Neural-network predictions for known or invented materials (not first-principles results).

* tetragonal GeO₂(110) on CdGeAs₂(101), coincidence cell 2: ML-r2SCAN+rVV10 with HSE06 band edges band offset VBM(GeO₂) − VBM(CdGeAs₂) -3.3 eV
* hexagonal BN(0001) on SnO₂(110): ML-r2SCAN+rVV10 with HSE06 band edges band offset VBM(BN) − VBM(SnO₂) 2.3 eV
* CuCl(110) on tetragonal ZrO₂(101): ML-r2SCAN+rVV10 with HSE06 band edges band offset VBM(CuCl) − VBM(ZrO₂) 2.9 eV
* KNdS₂(101̄4) on Se(101̄0): ML-r2SCAN+rVV10 with HSE06 band edges (remark: 4f levels left out) band offset VBM(KNdS₂) − VBM(Se) -0.5 eV